A fitted model's guesses for known or invented materials (not first-principles results).

## V5B4 in Immm, No. 71, (0 0 1) surface
ML-r2SCAN results
E_vac − E_F: 4.01 eV

## Co host with La solute at T = 550 K
ML-r2SCAN results
Gibbs energy of GB segregation: -1.98 eV

## FrLiZnPo2 in I-4m2
ML-r2SCAN+rVV10 results
effective mass (holes): 0.66 m₀

## AuScBa4 in P-1, No. 2
ML-r2SCAN results
Drude plasma frequency: 1.33 eV

## Mo2RbCsF8 in P-4, No. 81
ML-r2SCAN, quasi-harmonic to first order results
r2SCAN-calculated average linear thermal expansivity at T = 300 K: 25.2 ppm/°C

## In0.25Ga0.75As0.3125Sb0.6875/In0.875Ga0.125As0.8125P0.1875 interface on a (001) InAs substrate
ML-HSE06 with spin–orbit coupling results
remark: this method failed a lab check
VBO (In0.25Ga0.75As0.3125Sb0.6875 relative to In0.875Ga0.125As0.8125P0.1875): 0.48 eV

## PbPd5P in P4/mmm, No. 123
ML-r2SCAN results
bulk elastic modulus: 157 GPa

## Y2Zn3Te6 in C2, No. 5
ML-r2SCAN+rVV10 results
modulus of rigidity: 19.4 GPa